Neural-network predictions for known or invented materials

ML-r²SCAN run on Zr3Mn2Pd (P4/mmm, No. 123) finished: Drude plasma frequency = 3.9 eV
ML-r²SCAN run on Ni5Nb2Zn2 (C2/m) finished: Drude plasma frequency = 2.9 eV
ML-r²SCAN run on Fe4Ni5 (Immm, No. 71) finished: Drude plasma frequency = 6.3 eV
ML-r²SCAN run on Ce3Rh7Mg2 (R-3m, No. 166) finished: Drude plasma frequency = 2.2 eV
ML-r²SCAN run on MoRh5Ag6 (Immm, No. 71) finished: Drude plasma frequency = 3.5 eV
ML-r²SCAN run on Ni4CuB (Immm, No. 71) finished: Drude plasma frequency = 3.9 eV
ML-r²SCAN run on Sr2Al9In3Rh4 (Pmm2) finished: Drude plasma frequency = 3.8 eV
ML-r²SCAN run on HfTaMo6 (Amm2, No. 38) finished: Drude plasma frequency = 6.5 eV
ML-r²SCAN run on SrRh6SiAs3 (R-3m) finished: Drude plasma frequency = 3.3 eV
ML-r²SCAN run on La3Ni4Al2 (C2/m, No. 12) finished: Drude plasma frequency = 3.1 eV
ML-r²SCAN run on Sc3Co2Cu6Ni (Pm, No. 6) finished: Drude plasma frequency = 2.7 eV
ML-r²SCAN run on Nb2B3 (Cmcm, No. 63) finished: Drude plasma frequency = 5.6 eV
ML-r²SCAN run on YHf3Sc8GaGe9Pd9 (I4/mmm, No. 139) finished: Drude plasma frequency = 2.3 eV
ML-r²SCAN run on Ba3Au2Bi7 (R-3m) finished: Drude plasma frequency = 3.8 eV
ML-r²SCAN run on Ba8Ag2Cu3 (Cmmm, No. 65) finished: Drude plasma frequency = 2.1 eV
ML-r2SCAN, from the Fermi surface run on Ce4Ta2CS12 (C2/m, No. 12) finished: mean intraband plasma frequency = 0.5 eV